At the ML-r²SCAN level, AlGa2Ru4Rh (space group R3m) shows an imaginary part of the dielectric constant due to interband transitions at 1 eV of 40.7. At the ML-r²SCAN level, La2Pd2In (space group Cmmm) shows an imaginary part of the dielectric constant due to interband transitions at 1 eV of 29.3. At the ML-r²SCAN level, BaSb2Zn3 (space group P4/mmm) shows an imaginary part of the dielectric constant due to interband transitions at 1 eV of 9.6. According to ML-r²SCAN, Sc2Pt12Si7 (space group P-6) has an imaginary part of the dielectric constant due to interband transitions at 1 eV of 35.1. At the ML-r²SCAN level, La2IrAu3Zn4 (space group P-4m2) shows an imaginary part of the dielectric constant due to interband transitions at 1 eV of 39.2. At the ML-r²SCAN level, SrPd2Ni3 (space group P6/mmm) shows an imaginary part of the dielectric constant due to interband transitions at 1 eV of 35.4. At the ML-r²SCAN level, Y2Cu2In (space group Cmmm) shows an imaginary part of the dielectric constant due to interband transitions at 1 eV of 29.4. At the ML-r²SCAN level, MgCoIn (space group Fddd) shows an imaginary part of the dielectric constant due to interband transitions at 1 eV of 35.9. At the ML-r²SCAN level, SnTiNiAu (space group F-43m) shows an imaginary part of the dielectric constant due to interband transitions at 1 eV of 25.2. According to ML-r²SCAN, LaCo2Al2C (space group P4/mmm) has an imaginary part of the dielectric constant due to interband transitions at 1 eV of 26.9. According to ML-r²SCAN, Zr7Si12B4Mo (space group P-43m) has an imaginary part of the dielectric constant due to interband transitions at 1 eV of 27.5. At the ML-r²SCAN level, Ba18Al10Ga5Ge3 (space group Cmmm) shows an imaginary part of the dielectric constant due to interband transitions at 1 eV of 23.1.